Cu3Au(111) in contact with Al-terminated 211 MAX-structured vanadium aluminum carbide (0001) | ML-r²SCAN+rVV10 (remark: this method failed a lab check) | interfacial work of separation: 3.22 J/m2
titanium(0001) in contact with rock salt-structured lithium chloride (001) | ML-r²SCAN+rVV10 (remark: this method failed a lab check) | interfacial work of separation: 0.59 J/m2